crystal & symmetry & theory & Debye temperature from the first moment of the phonon density of states [K] \\
\hline
RbBe$_2$YO$_3$F$_2$ & R32 & ML-r2SCAN & 767 \\